Surrogate-model predictions

Calculations on an interstitial Fe atom next to Ba substituting for Si in α-quartz SiO2 with ML-HSE06 yield a complex binding energy, Ba_Si(-1) + Fe_i(+1) → Ba_Si–Fe_i(0) of 3 eV.
With surrogate HSE06, we obtain for one Bi atom in place of a host Si atom directly beside the Ge vacancy in zinc-blende SiGe (F-43m) (an ordered alloy) a binding energy (positive if they attract) (Bi_Si(+1) + v_Ge(0) → Bi_Si–v_Ge(+1)) of 1.31 eV.
Calculations on a Te_Ge substitution next to substitutional Te on the Ge sublattice in germanium with estimated HSE06 yield a binding energy when E_F lies at the valence band's top of -1.63 eV.
Calculations on an extra, interstitial H atom paired with an extra, interstitial N atom in C (Fd-3m) with ML-estimated HSE06 yield a binding energy (positive if they attract) (between neutral defects) of 3.65 eV.
With ML-estimated HSE06, we obtain for substitutional Pd on the Si sublattice paired with a V_Si vacancy in silicon a binding energy for Pd_Si(0) + v_Si(-1) → Pd_Si–v_Si(-1) of 3.07 eV.
With estimated HSE06, we obtain for B replacing a Zr atom next to a K_i interstitial in HfZrO4 (Pc) (an ordered alloy) an energy released by the reaction B_Zr(0) + K_i(+1) → B_Zr–K_i(+1) of 1.03 eV.
With ML-predicted HSE06, we obtain for the Ca_Al-Li_i complex in wurtzite AlN a pair binding energy for a Fermi level at the valence band's top of 0.03 eV.
Calculations on the C_Si-Re_Si pair in 4H-SiC (P63mc) with ML-HSE06 yield a pair binding energy (C_Si(0) + Re_Si(0) → C_Si–Re_Si(0)) of 0.42 eV.
With ML-HSE06, we obtain for a Li_Mg substitution paired with interstitial manganese in periclase (MgO) a Fermi-level-dependent binding energy at the valence band's top of 2.05 eV.
With surrogate DFT-HSE06, we obtain for a defect pair of a Lu dopant on a Hf site and an interstitial vanadium atom in monoclinic HfO2 (P2_1/c, no. 14) an E_b (positive if bound) for neutral defects of 3.97 eV.
With ML-estimated HSE06, we obtain for Hf substituting for Ga and O occupying one N site on neighbouring sites in hexagonal GaN a complex binding energy for total charge 0 of -0.25 eV.
With ML-HSE06, we obtain for Ag substituting for Si next to Cl substituting for O in HfSiO4 (I41/amd) a binding energy of the complex formed via Ag_Si(0) + Cl_O(+1) → Ag_Si–Cl_O(+1) of 1.66 eV.